Estimates from a network trained on simulations for possibly hypothetical materials

We ran ML-r²SCAN on Mg6Zr12Ti6ZnNi4 (R-3m) and found that its interband imaginary permittivity ε″ at 0.75 eV is 56.

We ran ML-r²SCAN on LaRuGe (I4/mmm) and found that its interband imaginary permittivity ε″ at 0.75 eV is 20.4.